Rough figures, taken from calculations and perturbed at random

1. 4H-SiC (P63mc), Sc on Si's site next to interstitial C: approximate hybrid DFT (HSE06) trap level E_t − E_v (+/0) 1.86 eV
2. monoclinic HfO2 (#14), vacancy on the O sublattice adjacent to Ti replacing Hf (V_{O}–Ti_{Hf}): approximate hybrid DFT (HSE06) trap level E_t − E_v (2+/+) 3.35 eV